At the ML-r²SCAN+rVV10 level, HfLiRbS3 (Cmcm, no. 63) (at a temperature of 300 K) shows a phonon thermal conductivity of the isotopically pure crystal of 2.73 W/m-K.

According to ML-r²SCAN+rVV10 with HSE06 band edges, the NiTe2/1L MoTe2 contact (remark: this method failed a lab check) has an n-type barrier height of 0.74 eV.

At the ML-r²SCAN+rVV10 level, Dy9S8F11 (Imm2, no. 44) shows an E_form of -3.55 eV atom⁻¹.

According to ML-r²SCAN with HSE06's shift, amorphous B/Sr-doped SiO2 (13 cation % B and 4 cation % Sr) (remark: a learned potential made the glass; this method failed a lab check) has a predicted Tauc bandgap Eg of 7.59 eV.

At the ML-HSE06+SOC level, Hg0.375Mg0.625Se0.0625Te0.9375/In0.1875Al0.6875Ga0.125Sb on CdTe(001) (remark: this method failed a lab check) shows a CBO (In0.1875Al0.6875Ga0.125Sb − Hg0.375Mg0.625Se0.0625Te0.9375) of 0.34 eV.

At the ML-r²SCAN+rVV10 on a learned potential's paths level, v_Se migration in Sb2Se3 (Pnma, no. 62) (ion charge: -2, path: the easiest) shows a migration barrier of 0.62 eV.

According to ML-r²SCAN, O and S on each other's sites in Bi2O2S (P63/mmc) (charge: 0) has a defect formation energy E_form of a closely spaced antisite pair of 2.79 eV.

According to ML-r²SCAN, Sc2BiPO8 (Cmmm, no. 65) (remark: without LO-TO splitting) has a maximum zone-center phonon frequency (no LO-TO splitting) of 879 cm⁻¹.

At the ML-r²SCAN+U and PBEsol+U level, Cu4W3MoO16 (P1) shows a high-frequency relative permittivity of 5.82.

At the ML-r²SCAN level, Al2InLa8 (Immm, no. 71) shows a predicted electronic band gap of 0.00 eV.

According to ML-r²SCAN, a neutral O vacancy in CaZn7O8 (P3m1) (O-rich) has a defect formation enthalpy ΔHf of 4.08 eV.

At the ML-r²SCAN level, Sr2TaO6H (P1, no. 1) shows an effective mass of holes of 5.9 m_e.

According to an ML model of a dielectric-dependent hybrid+SOC, NaTaO3/KTaO3 on YAl0.75Sc0.25O3(001) (remark: this method failed a lab check) has a CBO (KTaO3 − NaTaO3) of -0.48 eV.

At the ML-r²SCAN with hybrid band edges level, the a-Si0.8Sc0.2O1.38N0.35/Si insulator-semiconductor interface (remark: a learned potential made the glass; this method failed a lab check) shows a conduction band offset (Si0.8Sc0.2O1.38N0.35 relative to Si) of 2.30 eV.

At the ML-GGA-PBEsol level, Au2EuGe2 (I4/mmm, no. 139) shows a ρ(300 K) of 24.0 micro-ohm cm.

At the ML-r²SCAN level, Sn in the Co matrix (T = 700 K) shows a free energy of solute segregation to grain boundaries of -0.64 eV.